Estimates, from a fitted model

Quick answer: Ti2Sb has a room-temperature ML-estimated volume resistivity of 147 μΩ cm.